Estimates, from a fitted model

For each compound: ML-estimated lattice constant a [nm]; ML-estimated enthalpy of formation from the elements [eV/atom]; ML-estimated polycrystalline bulk modulus [GPa]; ML-estimated melting point [K]
P6/mmm Ti0.94Ta0.06 is 0.5828 -0.04 111 1800
Pm-3n Nd3Si13Rh4 is 0.757 -0.70 137 1700
R-3 Mg0.13TiCo0.87O3 is 0.5282 -2.6 184 1800
P4/n KAlN4H8 is 0.767 -0.51 23.7 630
I4_1/amd In2Hf is 0.4342 -0.27 89 1400
Fm-3m K3O is 0.634 -0.9 10.9 690
R-3m Al0.2Cr0.8CuO2 is 0.3164 -1.9 164 1900
Pm-3m ZnCRu3 is 0.3684 0.00 238 1600
P-3m1 HoNa3P2O8 is 0.738 -2.9 69 1500
P4/mmm Cr2NdGe2C is 0.4021 -0.41 125 1600
P4/mnc Re3La2P5 is 0.859 -0.8 146 2000
P2_13 Co0.9SiRu0.1 is 0.5577 -0.49 207 1600
I4mm Ta4S9Cl8 is 0.861 -1.1 30.2 850
P6_3mc Pb4Co8Y3 is 0.6005 -0.20 105 1400
P-62m Nb3Ag2Te0.99Se0.01S6 is 0.5951 -0.9 75 1400
I4/mcm Fe4MnGeB2 is 0.5670 -0.25 185 1600